Properties predicted by machine learning for materials that may not exist (not first-principles results)

When Al3VCrC4 (#123) is calculated with ML-r2SCAN+rVV10, the shear modulus is 133 GPa. When Rh5ScB2 (#140) is calculated with ML-r²SCAN, the shear modulus is 85 GPa. When La5Nb4Fe2Pd3 (#191) is calculated with ML-r²SCAN, the shear modulus is 25 GPa. We ran ML-r²SCAN on CrMn5Ti6 (#65) and found that its shear modulus is 54 GPa. When NaNi2AlO6 (#12) is calculated with ML-r2SCAN+U, the shear modulus is 46 GPa. We ran ML-r²SCAN on Y3SnTe2 (#15) and found that its shear modulus is 37 GPa. When BaTlRu2Au2 (#51) is calculated with ML-r²SCAN, the shear modulus is 28 GPa. We ran ML-r²SCAN on Li2La4Sc2N7 (#166) and found that its shear modulus is 65 GPa. When GdBiFe2O6 (#26) is calculated with ML-r²SCAN, the shear modulus is 74 GPa. When FeBN (#194) is calculated with ML-r²SCAN, the shear modulus is 141 GPa. When Ti2WIn (#225) is calculated with ML-r2SCAN+rVV10, the shear modulus is 57 GPa. We ran ML-r²SCAN on Ir9In5B4 (#189) and found that its shear modulus is 83 GPa. We ran ML-GGA-PBEsol on TiBiSi (#43) and found that its shear modulus is 60 GPa. When Mn2RhPd2 (#65) is calculated with ML-r²SCAN, the shear modulus is 68 GPa. When Cs12Zn5GeSe12 (#1) is calculated with ML-r2SCAN+rVV10, the shear modulus is 7 GPa. We ran ML-r²SCAN on NaMoO4 (P-1) and found that its shear modulus is 21 GPa.